# Neural-network predictions (not first-principles results)

compound & symmetry & case & functional & remark & result \\
\hline
PbC2O4·2H2O & Pnma & (101) surface & ML-r2SCAN+rVV10 & - & ionization energy 6.17 eV \\
MoWS$_4$ & P$\bar{6}$m2 & V$_{\mathrm{W}}$ defect & ML-r2SCAN+rVV10 with HSE06 band edges & further charges may be stable & charge-state transition level (0/−) referenced to the VBM 0.46 eV \\